Learned estimates of DFT results (not calculations).

thorium monoselenide (100) [Fm3̄m] contact on magnesium silicon arsenide (110) [I4̄2d], fit 3; ML-r²SCAN+rVV10 with HSE06 band edges (remark: this method failed a lab check); barrier height ΦBn 0.69 eV